Estimated by a model fitted to DFT

[ML-r²SCAN+rVV10] V₂C(010) (Pbcn) on MoSe₂(0001) (P6₃/mmc) (remark: this method failed a lab check: work of separation): interfacial work of separation = 1.33 J/m^2
[ML-r²SCAN+rVV10] SiSe₂(110) (Ibam) on NaYS₂(101̄4) (R3̄m): interfacial work of separation = 0.24 J/m^2
[ML-r²SCAN+rVV10] Ru₅Si₃(010) (Pbam) on Gd₂BiO₂(103) (I4/mmm): interfacial work of separation = 2.13 J/m^2
[ML-r²SCAN+rVV10] CoSi₂(110) (Fm3̄m) on Ir₃Si(110) (I4/mcm): interfacial work of separation = 5.04 J/m^2
[ML-r²SCAN+rVV10] Ir(001) on MgAl2O4(001) (spinel structure) (remark: this method failed a lab check: a work of adhesion's change between two substrates): interfacial work of separation = 1.07 J/m^2
[ML-r²SCAN+rVV10] ErMg(110) (Pm3̄m) on LaAlO₃(101̄4) (R3̄c) (remark: this method failed a lab check: work of separation): interfacial work of separation = 2.45 J/m^2
[ML-r²SCAN+rVV10] Co₂AlSi₂(011̄1) (P3̄m1) on CsF(100) (Fm3̄m) (remark: this method failed a lab check: work of separation): interfacial work of separation = 0.34 J/m^2
[ML-r²SCAN+rVV10] YbSi₂(101̄1) (P6/mmm) on SrNbO₃(100) (Pnma): interfacial work of separation = 1.77 J/m^2
[ML-r²SCAN+rVV10] Fm-3m Co2FeSi(111) on Fm-3m ZrB12(111): interfacial work of separation = 5.49 J/m^2
[ML-r²SCAN+rVV10] Cu(100) (Fm3̄m) on Ti₃SiC₂(0001) (P6₃/mmc): interfacial work of separation = 4.06 J/m^2
[ML-r²SCAN+rVV10] ZrS₂(0001) (P3̄m1) on Ba₂Bi₂O₅(100) (P2₁/c): interfacial work of separation = 0.48 J/m^2
[ML-r²SCAN+rVV10] Au(111) on HfGeO₄(112) (remark: this method failed a lab check: a work of adhesion's change between two substrates): interfacial work of separation = 0.88 J/m^2
[ML-r²SCAN+rVV10] Os(0001) (P6₃/mmc) on TaB₂(101̄1) (P6/mmm): interfacial work of separation = 4.25 J/m^2
[ML-r²SCAN+rVV10] Cmcm HfGe2(010) on Pm-3m YPd3(100): interfacial work of separation = 3.44 J/m^2
[ML-r²SCAN+rVV10] SrGa₄(103) (I4/mmm) on BaMg₂As₂(101̄1) (P3̄m1) (remark: this method failed a lab check: work of separation): interfacial work of separation = 1.03 J/m^2
[ML-r²SCAN+rVV10] P42/mnm TiO2(100) on Pnma ThSe2(101): interfacial work of separation = 0.69 J/m^2
[ML-r²SCAN+rVV10] P42/mnm MoO2(100) on Fm-3m Ca(100): interfacial work of separation = 2.73 J/m^2
[ML-r²SCAN+rVV10] Ba₂Nb₅O₉(001) (P4/mmm) on C(0001) (P6₃/mmc): interfacial work of separation = 0.99 J/m^2
[ML-r²SCAN+rVV10] TaO₂(110) (P4₂/mnm) on HfMo₂(110) (Fd3̄m): interfacial work of separation = 3.18 J/m^2
[ML-r²SCAN+rVV10] CuPd(110) on MgWO₄(1̄11) (remark: this method failed a lab check: a work of adhesion's change between two substrates): interfacial work of separation = 0.92 J/m^2
[ML-r²SCAN+rVV10] Ta₂Se₃(101̄) (P2₁/m) on InTaO₄(010) (P2/c) (remark: this method failed a lab check: work of separation): interfacial work of separation = 0.4 J/m^2
[ML-r²SCAN+rVV10] NiAl(110) on AlN(101̄0) (remark: this method failed its lab check): interfacial work of separation = 2.27 J/m^2
[ML-r²SCAN+rVV10] CuAu(101) (P4/mmm) on Mg₃NF₃(100) (Pm3̄m) (remark: this method failed a lab check: work of separation): interfacial work of separation = 1.09 J/m^2
[ML-r²SCAN+rVV10] RuAl(110) on GaPO₄(011̄2) (remark: this method failed a lab check: a work of adhesion's change between two substrates): interfacial work of separation = 1.4 J/m^2